amorphous Hf58Si27Fe15 oxynitride with 26% N / ML-r2SCAN+rVV10 (remark: a learned potential made the glass) / Young's modulus (Y) 135 GPa
Sb18Se49S26Te7 glass / ML-r2SCAN+rVV10 (remark: a learned potential made the glass) / Young's modulus (Y) 15.8 GPa